Estimates, from a fitted model

# ML-estimated energy gap [electron volts]
Ga₃Te₂.₀₁Se₀.₉₉ = 1.61
Ba₂ErReO₆ = 1.01
Hg₀.₉₆Ni₀.₀₄Cl (I4/mmm) = 3.04
SrLi2SiSe4 = 3.29
BaGaCoS₄ = 2.11
Ba₁.₇₂₄H₂.₄₄₇Br₀.₀₅Cl₀.₉₅ = 3.20
NaCa₂Nb₃O₁₀ = 3.66
Rb₂CdSnSe₄ = 2.25
ordered AlCuTe₁.₅Se₀.₅ = 2.16
Nd₃Ge₅N₉O = 3.15
BaTl₂GeSe₄ (I222) = 1.78
Sc2Fe0.8Te0.2Se4 = 0.81
SrLaAgS₃ = 2.71
KHoHgO3 = 3.58
RuO₄ = 3.01
Zn₀.₄Mg₀.₆Se = 3.52
S₀.₀₁Se₀.₉₉ = 1.93
SrPt(PO₄)₂ (C2/m) = 2.50
Sr₀.₈₅Eu₀.₁₅Ta₂O₄ = 0.95
LiBr₀.₆₈Cl₀.₃₂ (Fm3̄m) = 7.59
YbNbO₃ = 0.29
Be₂ZnSe₃ = 3.93
Ag₀.₆₅Ga₀.₆₁₅Ge₀.₃₇₅S₁.₆Se₀.₄ = 2.56
Li₀.₉Zn₀.₀₉Ga₀.₁Ge₁.₉₁N₃ = 3.71